Estimates from a network trained on simulations for known or invented materials (not calculations)

Ca1 Hf1 Se3 [P-43m] / ML-r2SCAN+rVV10 (remark: without LO-TO splitting) / highest-frequency Γ mode without LO–TO splitting: 235 cm⁻¹
Ge1 Ra2 S2 Te2 [P2_1/m] / ML-r2SCAN+rVV10 (remark: without LO-TO splitting) / highest-frequency Γ mode without LO–TO splitting: 384 cm⁻¹
La2 O2 Se1 [P-3m1] / ML-r2SCAN (remark: without LO-TO splitting) / highest-frequency Γ mode without LO–TO splitting: 390 cm⁻¹
As2 Ge1 Mg1 Se8 Zr1 [P2_1] / ML-r2SCAN+rVV10 (remark: without LO-TO splitting) / highest-frequency Γ mode without LO–TO splitting: 308 cm⁻¹